Surrogate-model predictions

According to surrogate HSE06, a lithium atom occupying a gallium site beside a boron atom occupying a gallium site in cubic GaAs has a neutral complex dissociation energy of 0.14 eV.